{"compound": "Cu10NiPt", "space_group": "Pm", "method": "ML-r2SCAN", "plasma frequency [eV]": 5.9}